# Machine-learning estimates for real and hypothetical materials

We ran an ML model of the study of adsorption in HSE06+D4 (starting from r2SCAN's structures) on the (0001) surface plane of rhombohedral PtPd<sub>3</sub>Ba<sub>8</sub> [No. 166] and found that its adsorption energy of H by HSE06+D4 is -0.52 eV.

We ran ML-r2SCAN with HSE06's shift on Ba16.9B15.9La15.4O27.4N24.3 glass (remark: a learned potential made the glass; this method failed a lab check) and found that its estimated Tauc gap is 3.14 eV.

We ran ML-r2SCAN on monoclinic Ge<sub>15</sub>OsO<sub>32</sub> [No. 5] and found that its static dielectric constant is 13.0.

When a-SiO<sub>2</sub> with a Pt<sub>3</sub>Tl overlayer is calculated with ML-r2SCAN (remark: a learned potential made the glass; this method failed a lab check), the effective work function is 4.31 eV.